Estimated by a model fitted to DFT

Compound  Symmetry  System  Theory  Remark  Result
bixbyite Sc₂O₃  No. 206  nitrogen hopping between interstitial positions, q = -1  ML-r²SCAN  -  migration barrier 1.51 eV
zinc blende SiC  -  chlorine atom occupying a silicon lattice site paired with the chlorine interstitial  ML-HSE  shallow levels aren't counted  transition level ε(+1/0) measured from the VBM 1.76 eV
bixbyite In₂O₃  -  nitrogen atom occupying an oxygen lattice site paired with a tellurium atom occupying an oxygen lattice site  ML-predicted HSE  -  pair binding energy (neutral pair from neutral constituents, positive if bound) 0.47 eV
wurtzite GaN  P63mc  C on Ga's site next to Y on Ga's site  ML-estimated HSE  shallow levels aren't counted  transition level ε(+2/+1) measured from the VBM 0.35 eV
AlN  -  iodine atom occupying a nitrogen lattice site paired with a nitrogen interstitial  ML-estimated HSE  -  pair binding energy (neutral pair from neutral constituents, positive if bound) 2.96 eV
hexagonal La₂O₃  -  aluminum atom occupying a lanthanum lattice site paired with a silicon atom occupying a lanthanum lattice site  ML-predicted HSE  -  pair binding energy ((Al(La)–Si(La))⁻¹ formed from Al(La)⁰ + Si(La)⁻¹, positive if bound) 0.33 eV
zinc-blende SiGe  F-43m  Ga on Si's site next to S on Ge's site, an ordered alloy  estimated HSE  -  pair binding energy ((Ga(Si)–S(Ge))⁰ formed from Ga(Si)⁻¹ + S(Ge)⁺¹, positive if bound) 0.86 eV
ordered Hf₀.₅Zr₀.₅O₂  No. 7  lanthanum atom occupying a zirconium lattice site paired with a silicon atom occupying an oxygen lattice site, ordered alloy  estimated HSE  shallow levels aren't counted  transition level ε(+3/+1) measured from the VBM 2.9 eV
α-Al2O3  R-3c  Zr on Al's site next to interstitial Ni  surrogate HSE  -  pair binding energy (neutral pair from neutral constituents, positive if bound) 0.89 eV
Si  -  copper interstitial paired with the nitrogen interstitial  estimated HSE  -  pair binding energy ((Cuᵢ–Nᵢ)⁺¹ formed from Cuᵢ⁺¹ + Nᵢ⁰, positive if bound) 0.76 eV
argutite (GeO₂)  -  chlorine interstitial paired with the chlorine interstitial  ML-HSE  shallow levels aren't counted  transition level ε(0/-2) measured from the VBM 3.53 eV
m-HfO₂  -  lithium interstitial paired with the nitrogen interstitial  ML-HSE  shallow levels aren't counted  transition level ε(+3/+2) measured down from the CBM 3.9 eV
InGaZnO4  P2/m  Y on In's site next to interstitial H, an ordered alloy  ML-predicted HSE  -  pair binding energy ((Y(In)–Hᵢ)⁺¹ formed from Y(In)⁰ + Hᵢ⁺¹, positive if bound) 0.17 eV
cubic BAs  F-43m  N on As's site next to interstitial F  estimated HSE  -  pair binding energy (neutral pair from neutral constituents, positive if bound) 1.02 eV
alpha-SnO  P4/nmm  interstitial Cl next to interstitial Li  surrogate HSE  -  pair binding energy ((Clᵢ–Liᵢ)⁺² formed from Clᵢ⁺¹ + Liᵢ⁺¹, positive if bound) 0.13 eV
rutile SnO₂  No. 136  sulfur atom occupying an oxygen lattice site paired with a tin vacancy  ML-estimated HSE  shallow levels aren't counted  transition level ε(+2/-1) measured down from the CBM 0.56 eV
CuAu-I ordered InGaAs2  P-4m2  F on As's site next to Sn on Ga's site, an ordered alloy  ML-predicted HSE  -  pair binding energy (neutral pair from neutral constituents, positive if bound) 0.73 eV
AlAs  -  chlorine atom occupying an arsenic lattice site paired with a fluorine atom occupying an arsenic lattice site  estimated HSE  -  pair binding energy (EF at the VBM, positive if bound) -0.84 eV
tetragonal ZrO₂  No. 137  platinum hopping between interstitial positions, q = +4  ML-predicted HSE  -  migration barrier 2.92 eV
zinc blende BN  -  chlorine atom occupying a nitrogen lattice site paired with the potassium interstitial  ML-HSE  -  pair binding energy ((Cl(N)–Kᵢ)⁺³ formed from Cl(N)⁺² + Kᵢ⁺¹, positive if bound) -1.52 eV
TaN  P-6m2  Ni migration by the vacancy mechanism, WC-type, on N's site, paired with a vacancy of N  ML-predicted r²SCAN  -  migration barrier 4.78 eV
ZnO  -  boron atom occupying a zinc lattice site paired with a nitrogen atom occupying an oxygen lattice site  ML-HSE  -  pair binding energy (EF at midgap, positive if bound) 0.97 eV
beta-Si₃N₄  -  barium atom occupying a silicon lattice site paired with a selenium atom occupying a nitrogen lattice site  ML-predicted HSE  -  pair binding energy ((Ba(Si)–Se(N))⁺² formed from Ba(Si)⁺¹ + Se(N)⁺¹, positive if bound) 0.78 eV
monoclinic Ga₂O₃  -  sulfur atom occupying an oxygen lattice site paired with the nickel interstitial  ML-estimated HSE  shallow levels aren't counted  transition level ε(+4/+2) measured down from the CBM 3.14 eV